- ScSbO3 (space group R-3), at T = 300 K: ML-DFT-r2SCAN isotopically pure lattice thermal conductivity 13 W/(m·K)
- Ag2La2As3 (space group C2/m), at T = 300 K: ML-DFT-r2SCAN isotopically pure lattice thermal conductivity 1.7 W/(m·K)
- AlAgSiSe4 (space group I-4), temperature: 300: ML-DFT-r2SCAN r2SCAN-BTE orientationally averaged lattice thermal conductivity at 300 K in the isotopically pure limit 2.1 W/(m·K)
- CsGdMnSe3 (space group Cmcm), temperature: 300: ML-DFT-r2SCAN r2SCAN-BTE orientationally averaged lattice thermal conductivity at 300 K in the isotopically pure limit 1.3 W/(m·K)
- Sc4BaK3AsSe7 (space group P-1), at T = 300 K: ML-DFT-r2SCAN isotopically pure lattice thermal conductivity 1.8 W/(m·K)
- HgInCd2CsTe5 (space group I4/mcm): ML-DFT-r2SCAN r2SCAN-BTE orientationally averaged lattice thermal conductivity at 300 K in the isotopically pure limit 0.4 W/(m·K)
- Si2CS2 (space group I-4m2), at 300 K: ML-r2SCAN+rVV10 isotopically pure lattice thermal conductivity 102 W/(m·K)
- RaSe3 (space group P21/m), at T = 300 K: ML-r2SCAN+rVV10 isotopically pure lattice thermal conductivity 0.9 W/(m·K)
- Ti4Hf3GeO16 (space group P2/c), at T = 300 K: ML-DFT-r2SCAN isotopically pure lattice thermal conductivity 3 W/(m·K)
- HoAlO3 (space group Pnma), at 300 K: ML-DFT-r2SCAN isotopically pure lattice thermal conductivity 11 W/(m·K)
- Sr2O5S (space group C2/m), temperature: 300: ML-DFT-r2SCAN r2SCAN-BTE orientationally averaged lattice thermal conductivity at 300 K in the isotopically pure limit 1.4 W/(m·K)
- GaZnAl13Se9S4 (space group C2/m): ML-r2SCAN+rVV10 r2SCAN-BTE orientationally averaged lattice thermal conductivity at 300 K in the isotopically pure limit 7 W/(m·K)
- Ca2PbSe3 (space group P-62c), at 300 K: ML-DFT-r2SCAN isotopically pure lattice thermal conductivity 2.1 W/(m·K)
- LaOCl (space group P4/nmm), at 300 K: ML-DFT-r2SCAN isotopically pure lattice thermal conductivity 6 W/(m·K)
- WCaRa2O6 (space group C2/m), at T = 300 K: ML-DFT-r2SCAN isotopically pure lattice thermal conductivity 1.7 W/(m·K)
- Sc3CoO6 (space group R-3), at T = 300 K: ML-DFT-r2SCAN isotopically pure lattice thermal conductivity 20 W/(m·K)